# Output of a DFT surrogate for possibly hypothetical materials (not first-principles results)

Calculations on NaCeFeH6 [P3m1] with ML-r2SCAN shifted to the HSE06 gap yield a refractive index at 589 nm of 2.42.